Surrogate-model predictions

| compound | functional | remark | work of separation per unit area [J/m2] |
|---|---|---|---|
| orthorhombic antimony trisulfide (100) covered by cubic BaMoO3(100) | surrogate r2SCAN+rVV10 | this method failed a lab check: work of separation | 0.85 |